Mg2Pd3Cu in Cmc21, (100) surface by ML-DFT (r2SCAN) -> surface formation energy 1.38 J m-2
orthorhombic SnOBr in #59 by ML-r²SCAN+rVV10 -> elastic shear modulus 19.4 GPa
hexagonal ordered Ba1.5Sr1.5SbN in #194, cesium-on-strontium substitution, in the growth that favours it most by ML-r²SCAN+rVV10 with HSE06 band edges (remark: further charges may be stable) -> formation energy for EF in the middle of the band gap 1.12 eV
Ti3Rh gate electrode on SiO2 by ML-DFT (r2SCAN) (remark: a learned potential made the glass; this method failed a lab check) -> metal gate effective work function 3.78 eV
K2NaScO3 in Cmme by ML-DFT (r2SCAN) -> ion-clamped dielectric constant 2.87
TiRe contact to Si(111) by ML-DFT (r2SCAN) -> interfacial energy σ 0.26 J m-2
film of TiSi2(001) [Cmcm] on GaPO4(0001) by ML-r²SCAN+rVV10 with HSE06 band edges (remark: this method failed a lab check) -> Ec − EF at the interface 2.04 eV
orthorhombic BaTb2Te4 in #62 by ML-hybrid DFT (HSE06) (remark: 4f levels left out) -> estimated VBM–CBM gap 1.35 eV
I41md TaAs(001) on Pm-3m BaSnO3(100) by ML-r²SCAN+rVV10 with HSE06 band edges (remark: this method failed a lab check) -> Ec − EF at the interface -0.78 eV
CuZn(110) in contact with LaInO3(100) by ML-r²SCAN+rVV10 (remark: this method failed a lab check) -> work of separation 1.32 J m-2
FrGd2ReS2O6F8 in P21/m by ML-DFT (r2SCAN) -> heat of formation -2.80 eV/atom
rhombohedral AlV(BO3)2 in #148 by ML-r²SCAN+U -> estimated VBM–CBM gap 1.65 eV
tetragonal BeGeAs2 in #122, temperature: 300 by ML-r²SCAN+rVV10 -> isotopically pure average lattice thermal conductivity at 300 K (r2SCAN, BTE) 56 W/(m·K)
Rh in Fm-3m, dilute Zn solute by ML-DFT (r2SCAN) -> heat of solution ΔH_sol from the pure element -0.59 eV
Ca(111) on Sr-ended SrSnO3(010) (orthorhombic perovskite structure) by ML-r²SCAN+rVV10 (remark: this method failed a lab check) -> work of separation 1.34 J m-2
tetragonal CsBaUO4 in #107 by ML-r²SCAN+U -> effective hole mass 21.8 m0
Cu(100) grown on Pd2Si(11-21) by ML-r²SCAN+rVV10 (remark: this method failed a lab check) -> work of separation 3.12 J m-2
orthorhombic Li2BaF4 (010) in #65 by ML-r²SCAN+rVV10 -> surface formation energy 0.44 J m-2
Mg4Pd2Zn3 in Cmmm, (311) surface by ML-DFT (r2SCAN) -> surface formation energy 1.03 J m-2
LiPSe2 in Cc, (100) surface by ML-DFT (r2SCAN) -> ionization energy 5.40 eV
rhombohedral Rb2ZnSnS4 in #146 by ML-r²SCAN+rVV10 -> effective hole mass 2.29 m0
cubic BaFe3Se3 (310) in #223 by an ML model of the study of adsorption in HSE06 (starting from r²SCAN+rVV10's structures) -> DFT-HSE06 adsorption energy of atomic sulfur -0.76 eV
InAs1−xPx (x = 0.5625)/GaAs1−xSbx (x = 0.5) heterojunction (substrate: InP(110)) by ML-HSE06+SOC (remark: this method failed a lab check) -> VBO (InAs0.4375P0.5625 relative to GaAs0.5Sb0.5) -0.51 eV
In0.4375Al0.5625As/Al0.75Ga0.25As0.25Sb0.75 on InP0.75Sb0.25(001) by ML-HSE06+SOC (remark: this method failed a lab check) -> VBO (In0.4375Al0.5625As relative to Al0.75Ga0.25As0.25Sb0.75) -0.38 eV